Estimates for ideal, clean interfaces

compound; functional; remark; ideal work of separation [J/m^2]
Pm-3n Mo3Ge(100) grown on P4/mbm YB4(001); ML-predicted r²SCAN+rVV10; -; 4.5
Fm-3m Th(111) on Ibam V6Si5(011); ML-predicted r²SCAN+rVV10; -; 3
I4/mmm ZrAl3(001) grown on Ibam SiS2(110); ML-predicted r²SCAN+rVV10; this method failed a lab check: work of separation; 0.6
Pm-3m Ti3AlC(100) grown on Pna21 BiInO3(010); ML-predicted r²SCAN+rVV10; this method failed a lab check: work of separation; 3.2
C2/m TiO(001) on R-3c CaCO3(10-11); ML-predicted r²SCAN+rVV10; this method failed a lab check: work of separation; 1.2
P21/c Pd7Se2(001) grown on Pm-3m YB6(110); ML-predicted r²SCAN+rVV10; -; 3
P-3m1 Hf2N2S(0001) grown on P63/mmc InSe(0001); ML-predicted r²SCAN+rVV10; -; 0.3
Pm-3n V3Sb(110) grown on I4/mmm Sr4As2O(001); ML-predicted r²SCAN+rVV10; this method failed a lab check: work of separation; 1.8